Surrogate-model predictions

Task: estimate the surrogate HSE06 result for the C_N-Re_Si pair in orthorhombic Si2N2O.
Answer: binding energy (positive if they attract) (Fermi level at the valence band's top) 0.64 eV

Task: estimate the surrogate HSE06 result for a nearest-neighbor pair of a Be interstitial and C on the N site in wurtzite AlN (P63mc).
Answer: binding energy evaluated at mid-gap 2.19 eV